ML-r2SCAN on a learned potential's paths predicts that interstitial Cu diffusion in Cu2 Mg1 Y2 [P4/mbm] (path: the easiest) has a migration barrier of 0.30 eV.

ML-r2SCAN gives Hf2 Ru8 Sn3 Zn3 [Im3̄m] a G-modulus of 98 GPa.

ML-r2SCAN gives a V(Ag)× center in Ag1 Ge4 Pd2 [R3̄m] (Ag-rich chemical potentials) an E_form of 0.42 eV.

ML-r2SCAN+rVV10 predicts that a Pnma Ir₃Si₄ (100)/Pm3̄m KZnF₃ (100) junction (remark: this method failed a lab check) has a work of separation W_sep of 1.59 J/m².

ML-r2SCAN predicts that amorphous Si68C25N7 at 2.227 g/cm³ (remark: a learned potential made the glass) has a static relative permittivity of 15.1.

ML-r2SCAN+rVV10 gives a NbN (100) contact to 1L BiOBr an unrelaxed work of separation W_sep of 0.69 J/m².

ML-r2SCAN predicts that strontium orthogermanate [I4₁/amd] has an average linear thermal expansion coefficient at 300 K of 9.8 10⁻⁶/K.

ML-r2SCAN with HSE06 band edges gives NbRh₃ in contact with O-terminated diamond (001) (remark: this method failed a lab check) an electron injection barrier of 3.40 eV.

ML-r2SCAN gives sodium calcium pyrophosphate [P1̄] an electronic part of the relative permittivity (ε_el) of 2.41.

ML-PBEsol predicts that the B2 Fe2 Th1(011) surface [Fddd] has a work function φ of 3.31 eV.

ML-r2SCAN gives B3 N6 Na1 Sr4 [Im3̄m] (at 300 kelvin) a κ_L (isotopically pure) of 3.7 W/(m K).

ML-r2SCAN+rVV10 predicts that melt-quenched amorphous 37La₂O₃-54.8HfO₂-8.2TiO₂ (mol%) (remark: a learned potential made the glass) has an energy of formation of -3.74 eV/atom.